To the reader: each result here is what a machine-learned model estimates the named functional would give, not a calculation or measurement. Some random noise has been added.

For the pairing energy (positive means attraction) for neutral pair from neutral constituents of the Va_Ge-Al_Ge complex in zinc-blende SiGe (F-43m, no. 216, an ordered alloy), ML-estimated HSE06 yields 1.89 eV.
This section concerns Nb (110) on LiF (110) (rock salt type) with Cr impurities at 9.0e14 cm⁻² where the two meet (remark: this method failed a lab check: a work of adhesion's change between two substrates), whose relaxed film-substrate work of separation in ML-estimated r²SCAN+rVV10 is 0.9 J/m^2.
The ML-estimated HSE06 functional places the association energy (energy released on pairing) for neutral defects for Re on Hf's site next to interstitial Pd in HfZrO4 (Pc, an ordered alloy) at 4.6 eV.
Modelling an extra W atom between lattice sites at the Ge (111) face beneath a layer of Ru2Si (remark: an idealized interface) with ML-estimated r2SCAN, one finds that the dopant segregation energy (best interface site relative to the semiconductor interior, negative if the interface is preferred) is about -3.88 eV.
If you need the interstitial trapping energy (energy before capture minus energy after, neutral charge states throughout) for the defect in diamond cubic Si made by adding an extra Ti atom between lattice sites to a dopant-vacancy complex of composition N3V, ML-estimated HSE06 gives 1.84 eV.
When B on a host lattice site located at the Si (100)/TiAl2 boundary (remark: an idealized interface) is treated with ML-estimated r2SCAN, the dopant segregation energy (best interface site relative to the semiconductor interior, negative if the interface is preferred) is -1.0 eV.
In ML-estimated HSE06, the capture energy (drop in energy on adding one neutral interstitial to the neutral cluster) associated with the Cr interstitial held at a vacant site bordered by three Sb in substitutional positions in elemental silicon is 1.29 eV.
The ML-estimated HSE06 value of the E_b (neutral pair from neutral constituents, energy cost of separating the pair) for a defect pair of arsenic on a lattice site and hydrogen on a lattice site in diamond (carbon) is about 7.3 eV.
Method: ML-estimated r2SCAN; property: work of separation after relaxation; structure: the NiAl (110)/Ta2C (01-12) (anti-CdI2 type) boundary decorated with N at an areal density of 10.3 nm^-2 (remark: not checked against measurements); value: about 2.5 J/m^2.
The ML-estimated HSE06 number for the pair binding energy for neutral pair from neutral constituents (isolated defects minus complex) of the Ni_i–N_O complex in baddeleyite (zirconia) is 3.9 eV.
The entry for the interface between Rh (001) and MoN (10-11) (δ-MoN type) containing 1.0e15 atoms/cm² of O (remark: not checked against measurements) records the ML-estimated r2SCAN relaxed separation work (lower of the values for leaving the impurity on the film or on the substrate) as 1.39 J/m^2.
For the defect in diamond-cubic Ge (Fd3̄m) made by adding the Na interstitial to the Sn3V cluster, the capture energy (drop in energy on adding one neutral interstitial to the neutral cluster) expected from ML-estimated HSE06 is about 0.81 eV.
Here the impurity-modified work of separation for the Nb (110)/LiTaO3 (10-10) (lithium niobate type) junction incorporating an amount of B equivalent to 0.94 ML (remark: not checked against measurements) is given by ML-estimated r2SCAN as 1.39 J/m^2.
The relaxed separation work obtained with ML-estimated r2SCAN for Au (111) in contact with TiO2-terminated SrTiO3 (001) (cubic perovskite type) across an interface containing 9.9 F atoms per square nanometre (remark: not checked against measurements) is about 1.2 J/m^2.
When an interstitial Mo atom attached to the vacancy-centred Sn3V cluster in α-Ge is treated with ML-estimated HSE06, the interstitial trapping energy (energy before capture minus energy after, neutral charge states throughout) is 2.3 eV.
ML-estimated r2SCAN predicts the segregation energy for interstitial Pt at the Ge (100) face beneath a layer of Y5Si3 (Mn5Si3 type) (remark: an idealized interface) to be -4.8 eV.
System: one S atom in an interstitial position at the interface that Si (100) forms with a-Ba0.8La0.2O1.1 (remark: an idealized interface; a learned potential made the glass); functional: ML-estimated r2SCAN; interfacial segregation energy: -2.0 eV.
[ML-estimated HSE06] The capture energy (drop in energy on adding one neutral interstitial to the neutral cluster) for an extra Zn atom between lattice sites trapped by the S4V cluster in Ge is 1.9 eV.
